Read every value below as a machine-learned estimate of what the stated method would give, not as a calculation or measurement. Some random noise has been added.

ML-predicted r2SCAN+rVV10 predicts the interfacial work of separation for Pd(111) deposited over 7.3 atoms/nm² of boron on X2 oxyorthosilicate-structured Y<sub>2</sub>SiO<sub>5</sub>(001) (remark: this method failed a lab check: a work of adhesion's change between two substrates) to be 2.0 J/m^2.
The ML-predicted hybrid DFT (HSE06) association energy (positive means attraction) for neutral defects for a complex of interstitial Ru and a H-on-Se substitution in 2H-WSe$_2$ is 1.6 eV.
ML-predicted hybrid DFT (HSE06) | interstitial gold bound to a complex of one vacancy and one Se on adjoining lattice sites in Ge | interstitial trapping energy (energy before capture minus energy after, neutral charge states throughout) | about 4.24 eV
In the ML-predicted DFT (r2SCAN) description of one cobalt atom in an interstitial position at the interface of Ge(111) with an overlayer of TaGe<sub>2</sub> (remark: an idealized interface), the interfacial segregation energy (energy at the preferred interface site, taking the semiconductor interior as zero) is -2.6 eV.
